Surrogate-model predictions

Task: estimate the ML-estimated r²SCAN+rVV10 result for Im-3m Na(100) on Fm-3m Yb(100).
Answer: work of separation 0.7 J/m^2

Q: What does ML-estimated r²SCAN+rVV10 give for the rhombohedral Ti2O3(0001)/hexagonal MgB2(10-11) interface?
A: The work of separation is 2.2 J/m^2.

Task: estimate the ML-estimated r²SCAN+rVV10 result for the tetragonal Sr2ZnN2(001)/cubic Rb2S(111) interface.
Answer: work of separation 0.3 J/m^2

Q: What does ML-estimated r²SCAN+rVV10 give for the orthorhombic Pd3Te2(110)/B2 TiRe(110) interface?
A: The work of separation is 3.9 J/m^2.